Q: What does ML-r²SCAN give for Y2MgAl3 (space group P63/mmc)?
A: The interband ε2 (2 eV) is 23.7.